ML estimates for known or invented materials (not simulated directly).

ML-DFT (r2SCAN) predicts that Ac2HfS5 [Pnma] (at 300 K) has a wavenumber below which vibrational modes carry 50% of the heat current of 35.8 1/cm.

ML-r²SCAN shifted to the HSE06 gap gives GdInO3 [R-3c] an ordinary refractive index at 589 nm of 2.08.

ML-r²SCAN+rVV10 shifted to the HSE06 gap predicts that I5 Sb1 Sr4 [No. 12] has an ideal solar conversion efficiency of a 0.5 micron thick PV cell without phonon-assisted absorption of 18.1 %.

ML-r²SCAN and r²SCAN+rVV10 gives Ac1 Ce1 K2 Se4 [No. 10] an ionic permittivity of 5.9.

ML-r²SCANh gives CdGa30As30S [R3] an average volume per atom of 22.9 A^3/atom.

ML-r²SCAN+rVV10 predicts that Bi1 Cu2 Ga1 Te4 [No. 121] has a predicted smallest same-k valence-to-conduction gap with SOC of 0.50 eV.

ML-r²SCAN+rVV10 gives P-3m1 Ta2C(01-11) on P-6m2 WN(0001) a junction contact potential of -0.82 eV.

ML-r²SCAN+U and HSE06 gives O11 Si4 Sr4 [No. 6] a maximum d33 over all directions of 4.5 pC/N.

ML-DFT (r2SCAN) gives Cr2 O9 Sc4 [No. 165] a wavenumber of the most intense infrared band of 430 1/cm.

ML-DFT (r2SCAN) gives Co1 Ge1 Na1 [No. 129] a DOS at the Fermi level of 0.278 per eV per atom.

ML-DFT (r2SCAN) predicts that Co2 Ge2 Li1 Y1 [No. 164] has a R(650 nm) of 54.0 %.

ML-DFT (r2SCAN) predicts that Au1 Hf5 N3 [No. 193] has an energy of cohesion of 6.86 eV atom⁻¹.

ML-DFT (r2SCAN) predicts that Ga1 O4 Yb1 Zn1 [No. 160] has a max. shear d coefficient of 6.1 pC/N.

ML-DFT (r2SCAN) gives O9 Si1 Sn4 W1 [No. 82] an average volume per atom of 16.5 A^3/atom.

ML-DFT (r2SCAN) gives Ag1 La2 Mg4 Pd3 [No. 115] an imaginary part of the dielectric constant due to interband transitions at 1.25 eV of 23.3.

ML-DFT (r2SCAN) predicts that Ag1 As2 In3 S2 [No. 115] has an electronic polarisability of 37.3 Å³ per formula unit.